Machine-learning estimates, not calculations

Compound & Symmetry & Case & Method & Remark & Result \\
\hline
hexagonal BN & - & complex of Fe on the B site and a K atom at an interstitial site & ML-HSE06 & shallow levels aren't counted & +1/0 ionization level above the VBM 1.99 eV \\
B4 ZnO & - & nearest-neighbor pair of a Be atom at an interstitial site and substitutional N on the O sublattice & surrogate HSE06 & - & binding energy of the neutral pair 2.94 eV \\
3C-SiC & F-43m & Al at a site normally held by Si with Sc on the Si sublattice as its nearest neighbour & ML-HSE06 & - & neutral complex dissociation energy 0.39 eV \\
θ-Al2O3 & - & Cl on O's site next to interstitial Mn & estimated HSE06 & - & charge-neutral pair binding energy 1.23 eV \\
rutile GeO2 & - & B on Ge's site next to interstitial F & surrogate HSE06 & - & binding energy (Fermi level at the valence band's top) 1.45 eV \\
ZrO2 & - & Te(i) in charge state +4, tetragonal & ML-HSE06 & - & energy barrier for diffusion (excluding formation) 2.24 eV \\
β-Ga2O3 & C2/m & nearest-neighbour configuration of Cu on the Ga sublattice and a single N atom replacing O & estimated HSE06 & - & complex binding energy, Cu_Ga(0) + N_O(+2) → Cu_Ga–N_O(+2) 2.16 eV \\
GaSb & - & 0 state of S in interstitial configuration, zinc-blende & surrogate r2SCAN & - & migration enthalpy 0.86 eV \\
ZnTe & - & Hf interstitial in the 0 charge state, zinc-blende & ML-predicted r2SCAN & - & migration barrier 1.22 eV \\
alpha-SnO & P4/nmm & Si at a Sn site next to a Sn vacancy & ML-predicted HSE06 & shallow levels aren't counted & ε(-1/-2) referenced to the valence band edge 0.21 eV \\
cubic GaAs & - & extra Na atom between lattice sites and interstitial K side by side & surrogate HSE06 & - & binding energy (positive if they attract) (between neutral defects) -0.07 eV \\
HfO2 & Pca21 & Cd_Hf-Ni_i complex & estimated HSE06 & shallow levels aren't counted & CBM-referenced depth of ε(+3/+2) 5.66 eV \\
crystalline InGaZnO4, with Ga and Zn ordered in rows & - & Sb_Zn-Zn_Ga pair & ML-HSE06 & shallow levels aren't counted & charge transition level (+1/0) below the conduction band minimum 0.55 eV \\
bixbyite Y2O3 & - & Sr on the Y site paired with a Be interstitial & ML-HSE06 & - & complex binding energy for total charge -1 0.12 eV \\
silicon & - & F in place of one Si atom next to substitutional Pd on the Si sublattice & estimated HSE06 & shallow levels aren't counted & +2/+1 thermodynamic level (from VBM) 0.27 eV \\
rutile SnO2 & - & Cl on O's site next to a vacancy of O & surrogate HSE06 & shallow levels aren't counted & E_C − ε(+3/+1) 0.8 eV \\